La(111) on Y2Si2O7(110) (thortveitite structure) by ML-r²SCAN+rVV10 => interfacial spacing d 2.3 Å
Pb(001) on a NiSi2(110) substrate by ML-r²SCAN+rVV10 => interfacial spacing d 2.5 Å
Al(111) on a Ti2N(110) substrate by ML-r²SCAN+rVV10 => interfacial spacing d 1.6 Å
Co(0001) on a ZrN(110) substrate by ML-r²SCAN+rVV10 => interfacial spacing d 2.2 Å